None of the values below was calculated or measured; each is a machine-learned estimate of what the named method would yield. Some random noise has been added.

Next is a substitutional C atom at the Si(110) face beneath a layer of ZrW2 (remark: an idealized interface), where surrogate r2SCAN meta-GGA puts the segregation energy (dopant energy at the best interface site minus that inside the semiconductor) at about -1.1 eV.
Surrogate r2SCAN meta-GGA predicts the segregation energy (minimum dopant energy over interface sites minus its energy within the semiconductor) for the C_i defect located at the Si(111)/PtGe boundary (remark: an idealized interface) to be about -0.64 eV.
The entry for the F_i defect at the interface that Si(111) forms with VIr (remark: an idealized interface) records the surrogate r2SCAN meta-GGA minimum segregation energy (interface minus semiconductor interior, at the most favourable site) as -1.7 eV.
Q: What is the surrogate r2SCAN meta-GGA dopant segregation energy for B substituting for Si at the plane of contact between a-HfO2 and Si(001) (remark: an idealized interface; a learned potential made the glass)? A: -0.5 eV.
Q: What is the surrogate r2SCAN meta-GGA best-site segregation energy for the P-on-Si substitution at an interface site in the VNi3 (relaxed from COD 1537762)/Si(110) stack (remark: an idealized interface)? A: about -1.23 eV.
